- Fm3̄m HfN (100)/F4̄3m ZnS (100): ML-r²SCAN+rVV10 with HSE06 band edges (remark: this method failed a lab check) hole barrier 2.67 eV